Machine-learning estimates, not calculations

ML-estimated HSE06 hybrid DFT gives the F_O–Ga_Cu center in Cu2O (Pn-3m, No. 224) an association energy (neutral defects, isolated defects minus complex) of 0.73 eV.